Output of a DFT surrogate for materials that may not exist (not simulated directly):

Within ML-r2SCAN+rVV10 with HSE06 band edges, tin-site magnesium in Rb4 Sn2 Te7 [C2] (in the growth that favours it most) (remark: further charges may be stable) is found to have a formation energy with Fermi level in mid gap of 0.98 eV.
Within ML-r2SCAN+rVV10, KF (100) deposited on BAs (110) (remark: this method failed a lab check) is found to have a work of separation of 0.19 J/m².
Ni0.6Ti0.4 amorphous alloy was studied in ML-r2SCAN (remark: a learned potential made the glass), where its density equals 7.06 g/cm³.
Within ML-r2SCAN+rVV10 with HSE06 band edges, selenium-site fluorine in ordered SiSe0.5S1.5 [Cm] (remark: further charges may be stable) is found to have a transition level above valence band (0/-1) of 2.46 eV.
Within ML-r2SCAN, the (211) surface of B1 Ga1 Sc3 [Pm-3m] is found to have an adsorption energy of O by r2SCAN of -3.57 eV.
Within ML-r2SCAN+rVV10, Au1 Rb2 S4 V1 [Fddd] is found to have a hole mass of 1.32 m_e.
Ru(0001) on Nb2C(01−11) (anti-CdI2 structure) was studied in ML-r2SCAN+rVV10 (remark: this method failed a lab check), where its work of separation equals 4.68 J/m².
ordered Mg0.75Zn0.25Se [P-43m] (at 300 K) was studied in ML-r2SCAN, where its isotopically pure lattice thermal conductivity equals 16.4 W/(m K).
a-As8Ga22S70 was studied in an ML model of a learned potential, where its density equals 2.81 g/cm³.
Within ML-r2SCAN with hybrid band edges, amorphous Ga0.6Ge0.4O1.7 on GaN (remark: a learned potential made the glass; this method failed a lab check) is found to have an electron barrier of 0.67 eV.
Within ML-r2SCAN, from the Fermi surface, Au2 Ga1 Sr1 [Cmcm] is found to have a mean plasma frequency of 4.41 eV.
Cd1 Ga1 In1 O6 Sn1 [R3] was studied in ML-HSE06, where its estimated band gap equals 2.87 eV.
Cs6ZnCdNi4F18 [P-1] was studied in ML-r2SCAN, where its electron effective mass equals 7.7 electron masses.
a-Zn0.47Ta0.36Nb0.17O1.795 was studied in ML-r2SCAN (remark: a learned potential made the glass), where its static dielectric constant equals 17.9.
The (11-20) surface of Y6MnBi2 [P-62m] was studied in ML-RPBE, where its adsorption energy of H by RPBE equals -0.94 eV.
Within ML-r2SCAN+rVV10 with HSE06 band edges, aluminum-site silicon in Al1 Cu1 Hg2 Se4 [I-4] (remark: further charges may be stable) is found to have a transition level above valence band (+1/0) of 0.84 eV.
Mg1 Ni1 Tl2 [I4/mmm] was studied in ML-PBEsol, where its estimated band gap equals 0.00 eV.
Within ML-HSE06, Hf2BiO4(PO4) [I-4m2] is found to have an electronic permittivity of 4.16.
the ZrSiSe–ML ZrSe3 interface was studied in ML-r2SCAN+rVV10, where its unrelaxed work of separation equals 0.34 J/m².
Within ML-r2SCAN, Sc/Au site exchange in Au1 Sc3 [Pmmn] (charge: 0) is found to have an energy to exchange two nearby atoms of 1.89 eV.
Ba3 S8 Ta2 [P2/m] was studied in ML-HSE06, where its electronic permittivity equals 6.52.
Within ML-r2SCAN+rVV10, Nd6 O12 Pu1 [R-3] is found to have a shear modulus of 58 GPa.
Within ML-r2SCAN, YAlNi6Ge3Ir3 [Cm] is found to have a formation energy of -0.44 eV per atom.
YGaFeRhO6 [R3] was studied in ML-r2SCAN+U, where its shear modulus equals 79 GPa.